Estimates, from a fitted model

For each compound: ML-estimated c-axis lattice constant [ångströms]; ML-estimated modulus of elasticity [GPa]
Ag3RuS4 (P4122), 8.78 36.0
Na0.8Rb0.2Ag4Se3 (No. 123), 8.83 31.3
HfPd2Ge2 (I4/mmm), 10.08 111
CuFe0.93Mn0.07O2 (R-3m), 18.69 126
Co8S6Sr (No. 148), 9.63 134
KMg2Dy2 (I4/mmm), 16.78 30.0
Ge0.97Pb0.03 (P63/mmc), 11.19 102
BaLiZr0.8Tb1.2F11 (No. 87), 12.05 61
B1.24Sb0.76Te0.86O2.14 (R-3m), 12.72 35.6
Ag4CdCl6 (No. 128), 11.10 21.6
DyAlGa (P6/mmm), 4.009 137
Ba5Cr0.75Al2.25F19 (No. 87), 8.57 69
Ba2BrCoS3 (No. 129), 11.97 49.2
Sn2Co2Si (P-3m1), 6.08 164
CaHO (No. 166), 9.47 83